Machine-learning estimates, not calculations

Substitutional Al on the Si site as a nearest neighbour of the V_Si defect in c-Si was studied in ML-HSE06 (remark: shallow levels aren't counted), where its energy of the 0/-1 transition above the valence band top equals 0.57 eV. The 1NN complex of one K atom in an interstitial position with C substituting for O in monoclinic HfO2 was studied in ML-HSE06 (remark: shallow levels aren't counted), where its thermodynamic +7/+5 level above the valence band equals 1.79 eV.